{"compound": "magnesium hafnium nitride MgHf₃N₄", "space_group": "I4/mmm, no. 139", "method": "ML-r²SCAN", "spectral position of the reflectivity minimum [nm]": 421}
{"compound": "TaV5Rh6", "space_group": "Immm", "method": "ML-r²SCAN", "spectral position of the reflectivity minimum [nm]": 473}
{"compound": "intermetallic SmY₂", "space_group": "P3̄m1, no. 164", "method": "ML-r²SCAN", "spectral position of the reflectivity minimum [nm]": 628}
{"compound": "intermetallic NbMoAu₄", "space_group": "F4̄3m, no. 216", "method": "ML-r²SCAN", "spectral position of the reflectivity minimum [nm]": 559}
{"compound": "intermetallic Ag₁₂CuSn₃", "space_group": "P4/mmm, no. 123", "method": "ML-r²SCAN", "spectral position of the reflectivity minimum [nm]": 442}
{"compound": "Ti3AlN", "space_group": "P4/mbm", "method": "ML-r²SCAN", "spectral position of the reflectivity minimum [nm]": 631}
{"compound": "Y2NiIrIn4", "space_group": "Amm2", "method": "ML-r²SCAN", "spectral position of the reflectivity minimum [nm]": 482}
{"compound": "intermetallic Sc₆Pt₅Ag", "space_group": "Immm, no. 71", "method": "ML-r²SCAN", "spectral position of the reflectivity minimum [nm]": 429}
{"compound": "intermetallic ScMg₂Ni", "space_group": "I4/mmm, no. 139", "method": "ML-r²SCAN", "spectral position of the reflectivity minimum [nm]": 528}
{"compound": "cobalt diantimonide", "space_group": "I4/mmm, no. 139", "method": "ML-r²SCAN+rVV10", "spectral position of the reflectivity minimum [nm]": 526}
{"compound": "neodymium telluride NdTe₆", "space_group": "P4/nbm, no. 125", "method": "ML-r²SCAN", "spectral position of the reflectivity minimum [nm]": 494}
{"compound": "terbium iridium arsenide Tb₄Ir₇As₆", "space_group": "Im3̄m, no. 229", "method": "ML-r²SCAN", "spectral position of the reflectivity minimum [nm]": 538}
{"compound": "SrZnAl3", "space_group": "Cmcm", "method": "ML-r²SCAN", "spectral position of the reflectivity minimum [nm]": 554}
{"compound": "Zr2MgPd2", "space_group": "P4/mbm", "method": "ML-r²SCAN", "spectral position of the reflectivity minimum [nm]": 481}
{"compound": "Sb₅Ir₄Ga", "space_group": "R3c, no. 161", "method": "ML-r²SCAN", "spectral position of the reflectivity minimum [nm]": 558}
{"compound": "Zr₄C₂Se", "space_group": "R3̄m, no. 166", "method": "ML-r²SCAN", "spectral position of the reflectivity minimum [nm]": 460}
{"compound": "Ca9La3Ag8Ge4", "space_group": "P-31m", "method": "ML-r²SCAN", "spectral position of the reflectivity minimum [nm]": 537}
{"compound": "intermetallic Mn₂CrFe₂Sn", "space_group": "P4/mmm, no. 123", "method": "ML-r²SCAN", "spectral position of the reflectivity minimum [nm]": 462}
{"compound": "Tb4Rh7Ge6", "space_group": "Im-3m", "method": "ML-r²SCAN", "spectral position of the reflectivity minimum [nm]": 419}
{"compound": "BaIrPdGa2", "space_group": "P4/nmm", "method": "ML-r²SCAN", "spectral position of the reflectivity minimum [nm]": 514}
{"compound": "rhodium iridium zinc silicide RhIrZn₄Si₂", "space_group": "P6̄m2, no. 187", "method": "ML-r²SCAN", "spectral position of the reflectivity minimum [nm]": 630}
{"compound": "intermetallic Zr₂TaRu₃", "space_group": "Immm, no. 71", "method": "ML-r²SCAN", "spectral position of the reflectivity minimum [nm]": 531}
{"compound": "Y4BiSb2P", "space_group": "P2/m", "method": "ML-r²SCAN+rVV10", "spectral position of the reflectivity minimum [nm]": 533}
{"compound": "intermetallic YCuTl", "space_group": "P6̄2m, no. 189", "method": "ML-r²SCAN", "spectral position of the reflectivity minimum [nm]": 473}
{"compound": "Ga6B", "space_group": "P-1", "method": "ML-r²SCAN", "spectral position of the reflectivity minimum [nm]": 640}
{"compound": "rhodium germanide Rh₁₇Ge₂₂", "space_group": "I4̄2d, no. 122", "method": "ML-r²SCAN", "spectral position of the reflectivity minimum [nm]": 599}
{"compound": "intermetallic Ca₄Sn₂Bi₅", "space_group": "P2/m, no. 10", "method": "ML-r²SCAN+rVV10", "spectral position of the reflectivity minimum [nm]": 461}
{"compound": "BaCaAu2In2", "space_group": "Pm", "method": "ML-r²SCAN", "spectral position of the reflectivity minimum [nm]": 514}
{"compound": "intermetallic SmOs₂", "space_group": "Fd3̄m, no. 227", "method": "ML-r²SCAN", "spectral position of the reflectivity minimum [nm]": 464}
{"compound": "Sc2TcAgN", "space_group": "P4/mmm", "method": "ML-r²SCAN", "spectral position of the reflectivity minimum [nm]": 507}
{"compound": "BaSrMgAl", "space_group": "R-3", "method": "ML-r²SCAN", "spectral position of the reflectivity minimum [nm]": 561}
{"compound": "intermetallic ZrTi₂In₅", "space_group": "I4/mmm, no. 139", "method": "ML-r²SCAN", "spectral position of the reflectivity minimum [nm]": 456}